These calculated values have been blurred a little, so none is exact.

We consider hexagonal SrAg₅(0001) grown on tetragonal Ba₂TiSi₂O₈(100) (remark: this method failed a lab check: work of separation), for which the approximate r²SCAN+rVV10 work of separation is 1.4 J/m².
Within the approximate r²SCAN+rVV10 approximation, the work of separation for F-43m ScPtSb(110) on P21/c As2Se3(010) takes the value about 0.69 J/m².
The value we adopt for the approximate r²SCAN+rVV10 work of separation of orthorhombic GeS(100) grown on cubic TlBr(110) is 0.42 J/m².
[approximate r²SCAN+rVV10] The work of separation for orthorhombic Ba₂ZnBi₂(010) grown on cubic MgS(100) is about 0.5 J/m².
With approximate r²SCAN+rVV10, the work of separation for rhombohedral RbPrSe₂(101̄4) grown on hexagonal MoTe₂(0001) is 0.0 J/m².
